Within ML-HSE06 + SOC, GaP0.625As0.375/Al0.6875In0.3125As, strained to GaAs (001) (remark: this method failed a lab check) is found to have a barrier height for electrons going from GaAs0.375P0.625 to In0.3125Al0.6875As of -0.02 eV. rhombohedral Sr3YFeO6 (R-3c) was studied in ML-r2SCAN+U (remark: without LO-TO splitting), where its ω_max(Γ) equals 582 cm^-1. Within ML-r2SCAN+U, Tl3V4Te4IrO24 (P21) (remark: without LO-TO splitting) is found to have an ω_max(Γ) of 916 cm^-1. Within ML-r2SCAN+rVV10, orthorhombic Sb4TeSe5 (Pmn21) is found to have a bulk elastic modulus of 25.7 GPa.